Estimates, from a fitted model

Columns: ML-estimated bulk modulus [GPa]; ML-estimated volume per atom [Å³]; ML-estimated Debye temperature [K]
HoPO3.88N0.12 is 148 12.10 484
Fe2.925Ca0.081Mg0.069Al1.9Si2.91Se0.09O12 is 176 9.66 705
N0.2Si0.8 is 94 16.37 580
ZrNb2 is 139 19.80 201
Mg5CoCe is 51 22.3 309
Cd4Ta2O9 is 146 12.81 340
SrGePd3 is 94 18.75 222
EuSi3Ni is 95 16.97 403
Mn3V1.8P0.2O8 is 111 12.09 459
P4/nmm CuCaSb2 is 56 23.9 232
P5ORh3 is 180 14.48 502
Fe1.61Mg0.39SiO4 is 146 10.63 563
Fd-3m W2Y2Se7 is 65 23.0 227
K2TeSe4 is 16.8 31.4 169
Hf2FeSe is 135 17.87 282
O3Ge is 35.3 14.02 364